Approximate values from a learned model for real and hypothetical materials

[ML-r2SCAN meta-GGA] La3BSi2O (Cmcm), (201) surface: work function = 2.7 eV